Y4SnGeSe2 (space group I-4m2), (001) face by ML-r²SCAN → specific surface energy 0.66 J m⁻²
KHg2AlTe4 (space group I222), (011) surface by ML-r²SCAN → specific surface energy 0.15 J m⁻²
CdZn4Se5 (space group P3m1), (01-11) surface by ML-r²SCAN → specific surface energy 0.43 J m⁻²
PrAl37Ga3Pt (space group I4/mmm), (101) face by ML-r²SCAN → specific surface energy 0.91 J m⁻²